Surrogate-model predictions

Migration of the Co interstitial in rhombohedral TaLiO3 (+2 charge state) was studied in surrogate DFT (r2SCAN), where its migration barrier equals 1.94 eV.

Within surrogate DFT (r2SCAN), migration of the Nb_Zr–V_Zr pair in tetragonal ZrO2 (-3 charge state) is found to have a migration barrier of 3.43 eV.

P migration by the interstitial mechanism in SiGe [F-43m] (ordered zinc-blende, charge 0) was studied in ML-predicted hybrid DFT (HSE06), where its migration barrier equals 1.02 eV.

Within estimated DFT (r2SCAN), Cd migration by the interstitial mechanism in Y2O3 [Ia-3] (bixbyite, charge 0) is found to have a migration barrier of 0.65 eV.

Within ML-predicted DFT (r2SCAN), migration of the Re_Zn–V_Zn pair in ZnTe (+3 charge state) is found to have a migration barrier of 1.94 eV.

Within ML-DFT (r2SCAN), Sn migration by the vacancy mechanism in GaSb [F-43m] (zinc-blende, on Ga's site, paired with a vacancy of Ga, charge +2) is found to have a migration barrier of 1.9 eV.

Migration of the Be interstitial in ZnSe (neutral) was studied in estimated hybrid DFT (HSE06), where its migration barrier equals 0.83 eV.

Within ML-predicted hybrid DFT (HSE06), migration of the I_O–V_O pair in wurtzite BeO (+3 charge state) is found to have a migration barrier of 3.38 eV.

Within ML-predicted DFT (r2SCAN), migration of the Pt interstitial in CdTe (+2 charge state) is found to have a migration barrier of 0.74 eV.

Fe migration by the interstitial mechanism in GaAs [F-43m] (zinc-blende, charge +2) was studied in ML-hybrid DFT (HSE06), where its migration barrier equals 0.63 eV.

Migration of the Cd interstitial in α-quartz GeO2 (+2 charge state) was studied in ML-predicted DFT (r2SCAN), where its migration barrier equals 0.29 eV.

Within surrogate hybrid DFT (HSE06), migration of the Sr_Si–V_Si pair in Si (+2 charge state) is found to have a migration barrier of 2.44 eV.

Within ML-DFT (r2SCAN), migration of the As interstitial in anatase TiO2 (+3 charge state) is found to have a migration barrier of 1.4 eV.

Within ML-DFT (r2SCAN), Ge migration by the interstitial mechanism in In2O3 [Ia-3] (bixbyite, charge +4) is found to have a migration barrier of 1.58 eV.

Migration of the Ag interstitial in InP (+2 charge state) was studied in ML-predicted DFT (r2SCAN), where its migration barrier equals 0.59 eV.

Migration of the Zn interstitial in zircon-type ZrSiO4 (neutral) was studied in ML-predicted hybrid DFT (HSE06), where its migration barrier equals 0.38 eV.

Migration of the Se_Co–V_Co pair in fluorite-type CoSi2 was studied in estimated DFT (r2SCAN), where its migration barrier equals 2.93 eV.

Migration of the Ti interstitial in ZnO (+2 charge state) was studied in ML-hybrid DFT (HSE06), where its migration barrier equals 1.09 eV.

Migration of the O_Si–V_Si pair in 3C-SiC (+1 charge state) was studied in estimated DFT (r2SCAN), where its migration barrier equals 7.06 eV.

Within ML-DFT (r2SCAN), migration of the Ba interstitial in zinc-blende BAs (+2 charge state) is found to have a migration barrier of 1.85 eV.

Migration of the Zr interstitial in rhombohedral YOF (+2 charge state) was studied in surrogate DFT (r2SCAN), where its migration barrier equals 1.98 eV.

Migration of the La interstitial in AlAs (+3 charge state) was studied in ML-predicted DFT (r2SCAN), where its migration barrier equals 1.51 eV.

Migration of the Cr_C–V_C pair in diamond-cubic C (-1 charge state) was studied in estimated DFT (r2SCAN), where its migration barrier equals 7.36 eV.

Migration of the Ni interstitial in orthorhombic YF3 (+1 charge state) was studied in estimated DFT (r2SCAN), where its migration barrier equals 1.04 eV.